Machine-learning estimates, not calculations

Calculations on the titanium-tungsten pair (TiHf–WHf) in HfO₂ [Pca2₁] with surrogate HSE06 yield an Eb for (Ti_Hf–W_Hf)⁻² formed from Ti_Hf⁻¹ + W_Hf⁻¹ (energy released on pairing) of 0.02 eV.
With surrogate HSE06, we obtain for the boron-fluorine pair (BC–FC) in 4H-SiC [P6₃mc] an Eb for (B_C–F_C)⁺² formed from B_C⁻¹ + F_C⁺³ (energy released on pairing) of 1.59 eV.
Calculations on Mo on Ga's site next to Ti on Ga's site in wurtzite GaN [P63mc] with ML-HSE06 yield an Eb for (Mo_Ga–Ti_Ga)⁺³ formed from Mo_Ga⁺² + Ti_Ga⁺¹ (energy released on pairing) of -0.81 eV.